Surrogate-model predictions

compound  method  remark  work of interfacial separation [J/m^2]
AlB2-type YSi2 (10-11)/Ti2GaN (0001) interface  estimated r²SCAN+rVV10  -  3.7
PrCd (100)/LiZn (111) interface  estimated r²SCAN+rVV10  -  1.5
R-3c LaCuO3(01-12) on I4/mmm In(001)  estimated r²SCAN+rVV10  -  3.32
Ni3Sn4 (20-1)/LaOS (111) interface  estimated r²SCAN+rVV10  this method failed a lab check: work of separation  1.34